Estimates, from a fitted model

Columns: ML-estimated thermal expansion coefficient [10⁻⁶/K]; ML-estimated formation enthalpy [eV/atom]; ML-estimated melting temperature [K]
Co2Mg3O6 9.1 -2.29 2084
PPrS4Sr2Te2 14.4 -1.59 1309
Rh1.38Ru1.62P 8.8 -0.49 1742
Mn2O7Re2 6.1 -1.87 1614
Ge7Te8 14.8 -0.23 857
NiZnZr 12.1 -0.45 1389
BaLu2O4 10.5 -3.64 2370
BGaS9Ti6 12.8 -1.42 1591